Approximate values from a learned model for known or invented materials

ML-DFT (r2SCAN) run on K2Sr(TeO3)2 (R-3m) finished: mean electron effective mass = 1.8 electron masses
ML-DFT (r2SCAN) run on K3TaNb2B6O18 (Pmn21) finished: mean electron effective mass = 4 electron masses